Estimates from a network trained on simulations for real and hypothetical materials:

amorphous Sn79B21 oxynitride with 31% N; ML-r2SCAN+rVV10 (remark: a learned potential made the glass); mean bond length: 2.086 Å
amorphous 54TiO$_2$-21.2La$_2$O$_3$-13.9B$_2$O$_3$-10.9Sc$_2$O$_3$ (mol%); ML-r2SCAN+rVV10 (remark: a learned potential made the glass); mean bond length: 2.137 Å
a-Sb$_{57}$As$_{19}$S$_{14}$Te$_{10}$; ML-r2SCAN+rVV10 (remark: a learned potential made the glass); mean bond length: 2.746 Å
amorphous Ni71Ta29; ML-r2SCAN meta-GGA (remark: a learned potential made the glass); mean bond length: 2.607 Å